Estimates for ideal, clean interfaces

crystal & functional & remark & ideal work of separation [J/m^2] \\
\hline
tetragonal FeNi(101) grown on hexagonal PtSn(10$\bar{1}$0) & ML-predicted r²SCAN+rVV10 & - & 2.36 \\
P-6m2 MoC(10-10) on Pnnm RuP2(101) & ML-predicted r²SCAN+rVV10 & this method failed a lab check: work of separation & 3.54 \\
cubic NdB$_6$(111) grown on trigonal HfSe$_2$(0001) & ML-predicted r²SCAN+rVV10 & this method failed a lab check: work of separation & 0.46 \\
fcc Co(100) grown on hexagonal CaAgAs(10$\bar{1}$0) & ML-predicted r²SCAN+rVV10 & this method failed a lab check: work of separation & 2.49 \\